Surrogate-model predictions for real and hypothetical materials (not calculations):

ML-r2SCAN run on Bi2Sr2O2Se3 in P-1, triclinic finished: vibrational free energy (298 K) = -35 meV/atom
ML-r²SCAN+U run on TiNiMg30O32 in P4/mmm, tetragonal finished: largest atomic moment = 1.7 μB
ML-r2SCAN run on Sn3Sr2 in P4/mbm, tetragonal finished: reflectance (633 nm) = 53 %
ML-r2SCAN run on Ca2RhPd3Sb4 in C2 finished: interband ε2 (1 eV) = 31
ML-HSE06 run on Te7I4Cl2O12 in Fmmm, orthorhombic finished: electronic polarisability = 69 Å³ per formula unit
ML-r2SCAN run on AuPtTi2 in P4/mmm, tetragonal finished: states at Fermi level with spin-orbit coupling = 0.7 per eV per atom
ML-r2SCAN run on GaAg7 in Fm-3m, cubic finished: reflectance (450 nm) = 75 %
ML-r2SCAN run on Nb3PdTe6 in P-1, triclinic finished: rms Fermi velocity = 2.7 ×10⁵ m/s
ML-r²SCAN+rVV10 run on P42/mnm RuO2(100) on Fm-3m ThN(100) finished: contact potential = 3.3 eV
ML-r²SCAN+U run on Mo2P4O15 in P21 finished: largest atomic moment = 0.6 μB
ML-r2SCAN run on Ga3NaCs2F12 in R-3m, rhombohedral finished: electron density of states mass = 0.5 m_e
ML-r²SCAN+U run on Sn2Mn2SrO7 in C2/m, monoclinic finished: vibrational free energy (600 K) = -69 meV/atom
ML-r2SCAN run on MnZn2AuSr in I4mm, tetragonal finished: reflectance (550 nm) = 65 %
ML-r2SCAN run on MgBiAsO5 in P2_1/c, monoclinic finished: mean longitudinal polar phonon = 53 meV
ML-r²SCAN+rVV10 shifted to the HSE06 gap run on In2AlH3Se3S3 in Cm, monoclinic finished: refractive index at 589 nm (along c) = 2.5
ML-r2SCAN run on ZrW2Ru9 in R-3m finished: states at Fermi level with spin-orbit coupling = 1.1 per eV per atom
ML-r2SCAN run on Ni3WP12 in R-3, rhombohedral finished: lowest plasmon = 21 eV
ML-r²SCAN+rVV10 run on AuCuGeSe3 in P-1, triclinic finished: cohesive energy with spin-orbit coupling = 3.4 eV/atom
ML-r2SCAN run on Ni23Sc6 in Fm-3m, cubic finished: vibrational free energy (600 K) = -123 meV/atom
ML-r2SCAN run on TaGa7Cu8O16 in P1, triclinic, at 300 K finished: lattice thermal conductivity (c) = 1.7 W/(m K)
ML-r²SCAN and r²SCAN+rVV10 run on NdY3S6 in P21/m finished: electronic polarisability = 36 Å³ per formula unit
ML-r²SCAN shifted to the HSE06 gap run on Fr3B12H12I in R-3m, rhombohedral finished: direct absorption at 589 nm = 0 per μm
ML-r2SCAN run on LaAs2 in P4_2/m, tetragonal finished: Debye temperature = 276 K
ML-r²SCAN+U run on MnBa2Tl3F9 in P-3m1, trigonal finished: hole mass (in the ab plane) = 9 m_e